Surrogate-model predictions

Crystal  Space group  System  Method  Result
calcium fluoride  Fm-3m  N-Ga pair (NF–GaCa)  surrogate HSE06 hybrid DFT  complex binding energy (positive = bound) for (Ga_Ca-N_F) (q = +4) formed from Ga_Ca (q = +1) + N_F (q = +3) -0.36 eV
tungstenite (tungsten disulfide)  P63/mmc  Ti-Ti pair (TiW–TiW)  ML-estimated HSE06 hybrid DFT  complex binding energy (positive = bound) for neutral defects 0.08 eV